Estimates, from a fitted model

# ML-estimated unit-cell parameter a [Å]; ML-estimated highest phonon frequency [cm⁻¹]
strontium hexaaluminate (SrAl12O19) | 4.982, 901
TiNF0.3Cl0.7 (R-3m) | 3.502, 745
La0.23Y0.77FeAsO (P4/nmm) | 3.967, 495
DyMg2Pt2 (I4/mmm) | 4.308, 290
TbGa8Cu4 (P6/mmm) | 7.77, 271
Fe2Hf0.9Nb0.1 (P6_3/mmc) | 5.938, 350
YbCuSb2 (I4/mmm) | 4.162, 180
HfReF6 (Pm-3m) | 7.10, 639